Values estimated by a neural network for known or invented materials (not calculations)

compound, space group, theory, effective hole mass [m_0]
Cs2K3H5, C2/m, ML-r2SCAN, 1.82